# Machine-learning estimates for real and hypothetical materials

Crystal & Symmetry & Theory & Static dielectric constant \\
\hline
V(BF₄)₂ & No. 12 & ML-r2SCAN+U+rVV10 and HSE06 & 3.62 \\
ZnBe3O4 & R3m & ML-r2SCAN meta-GGA & 7.4 \\
Ba₂Y₂Mn₄O₁₁ & No. 65 & ML-r2SCAN+U and HSE06 & 20.4 \\
Sr₃Mo₂O₉ & No. 167 & ML-r2SCAN+U & 19.1 \\
ordered Bi₂Se₁.₅S₁.₅ & No. 160 & ML-r2SCAN+rVV10 & 56.9 \\
Ca(S₂)₅ & No. 124 & ML-GGA-PBEsol & 6.53 \\
Ni2GaO2(BO3) & Pbam & ML-r2SCAN+U and HSE06 & 8.9 \\
C₁₀H₂₄ClGaN₂O₂ & No. 2 & ML-r2SCANh & 3.77 \\
Pb₄SeO₃ & No. 6 & ML-r2SCAN and r2SCAN+rVV10 & 33.4 \\
Hg2Nb2O7 & Fd-3m & ML-r2SCANh & 184 \\
Li₂Ge₁₂O₂₅ & No. 1 & ML-HSE06 hybrid DFT & 8.7 \\
CaAgF₆ & No. 2 & ML-r2SCAN and HSE06 & 9.5 \\